Au7 Cu5 Ga6 Mg4 in No. 12; ML-DFT-r2SCAN; maximum plasma frequency 6.32 eV
Cu6 Si1 Zn2 in No. 12; ML-DFT-r2SCAN; maximum plasma frequency 7.87 eV
Ag2 Ca2 Cd1 in No. 127; ML-DFT-r2SCAN; maximum plasma frequency 5.21 eV
Ag16 Ca3 La8 Mg9 in No. 129; ML-DFT-r2SCAN; maximum plasma frequency 3.54 eV
Pr15In15Si6Sn4Pd5 in P-62m; ML-DFT-r2SCAN; maximum plasma frequency 2.32 eV
Si2 Te4 Zr1 in No. 12; ML-r2SCAN+rVV10; maximum plasma frequency 2.26 eV
Cu1 Zn2 in No. 8; ML-DFT-r2SCAN; maximum plasma frequency 9.17 eV
Au1 Ba2 Pt3 Si4 in No. 115; ML-DFT-r2SCAN; maximum plasma frequency 4.95 eV
Ta3VMn4 in P4/mmm; ML-DFT-r2SCAN; maximum plasma frequency 4.24 eV
Cu2 In2 La1 in No. 11; ML-DFT-r2SCAN; maximum plasma frequency 4.87 eV
Ni2 Pt5 in No. 62; ML-DFT-r2SCAN; maximum plasma frequency 4.44 eV
La16NbAl3V2Te12 in R-3m; ML-DFT-r2SCAN; maximum plasma frequency 1.49 eV
Mg1 S1 Zn2 Zr4 in No. 187; ML-DFT-r2SCAN; maximum plasma frequency 3.30 eV
Ta2 Zn1 in No. 139; ML-DFT-r2SCAN; maximum plasma frequency 5.80 eV
Au5 Sn1 Ta4 in No. 123; ML-DFT-r2SCAN; maximum plasma frequency 6.25 eV
HfPd7Ge2 in I4/mmm; ML-DFT-r2SCAN; maximum plasma frequency 4.30 eV